The room-temperature ML-estimated volume per atom in SrCuC is 17.80 Å³/atom.